ML estimates for known or invented materials (not calculations)

formula & symmetry & system & functional & result \\
\hline
NiS$_{2}$O$_{5}$ & Pbcn, No. 60 & at 300 K & ML-r2SCAN & k$_{L}$ (no isotope scattering) 3 W/(m·K) \\
WBeSiC2 & P3m1 & - & ML-r2SCAN & ħω_p 3.6 eV \\